Machine-learning estimates, not calculations

Formula & Theory & Remark & Work of separation [J/m2] \\
\hline
cubic GeTe(111) grown on MoSe$_{2}$(0001) & ML-r2SCAN+rVV10 & - & 0.3 \\
HfB$_{2}$(0001) grown on Cs$_{2}$S$_{3}$(010) & ML-r2SCAN+rVV10 & this method failed a lab check: work of separation & 0.84 \\
Im-3m Cs(110) on C2/m BaBiO3(010) & ML-r2SCAN+rVV10 & this method failed a lab check: work of separation & 1.1 \\
Ti(0001) on TaSi2(11−21) (C40 structure) & ML-r2SCAN+rVV10 & this method has passed no lab check, and failed one on pairs that react & 4.58 \\
Fm-3m Rh(111) on I4/mcm CuAl2(101) & ML-r2SCAN+rVV10 & - & 4.46 \\
R-3c Ga2O3(10-11) on R-3 BaSnF6(01-12) & ML-r2SCAN+rVV10 & - & 1.02 \\
Rh(111) grown on CaAg(010) & ML-r2SCAN+rVV10 & - & 2.8 \\
Hf$_{5}$Te$_{4}$(110) grown on Rb$_{2}$ZnCl$_{4}$(010) & ML-r2SCAN+rVV10 & this method failed a lab check: work of separation & 0.45 \\
Pm-3m LuMg(110) on Pm-3m VTc(110) & ML-r2SCAN+rVV10 & - & 3.58 \\
P63/mmc Mg(0001) on Cmcm YSi(010) & ML-r2SCAN+rVV10 & - & 1.32 \\
P42/mnm SnO2(101) on P-3m1 CaCd2Sb2(10-11) & ML-r2SCAN+rVV10 & - & 1.09 \\
LiGaO$_{2}$(100) with a Fe(110) overlayer & ML-r2SCAN+rVV10 & this method failed a lab check: a work of adhesion's change between two substrates & 2.04 \\